Machine-learning estimates, not calculations

| Compound | Theory | Remark | Work of separation [J/m²] |
|---|---|---|---|
| CuZn(110) on TiAl-ended Ti3AlC(111) (antiperovskite structure) | ML-estimated r²SCAN+rVV10 | this method has passed no lab check, and failed one on pairs that react | 3.37 |